Estimates, from a fitted model

Furthermore, Dy₂O₂.₈₂Se₀.₁₈ exhibits an ML-estimated forbidden gap of 4.16 electronvolts.